## GaBO3(10-14) [R-3c] with a GaSb(111)A [F-43m] overlayer
ML-r²SCAN+rVV10 results
interface dipole: -0.33 eV

## Cu3NbS4(110) [P-43m] with a MgV2O6(001) [C2/m] overlayer
ML-r²SCAN+rVV10 results
interface dipole: -0.22 eV